Neural-network predictions for possibly hypothetical materials (not calculations):

At the ML-r²SCAN+rVV10 with HSE06 band edges level, Sn(110) (I4₁/amd)/InGaAs₂(112) (P4̄m2) [zincblende (110)] (remark: this method failed a lab check) shows a Schottky barrier Φ_n of 0.18 eV.
According to ML-r²SCAN+rVV10, Lu and Te on each other's sites in Lu₂O₂(TeO₃) [Aem2] (charge: 0) has a ΔE for site exchange of a nearby atom pair of 2.73 eV.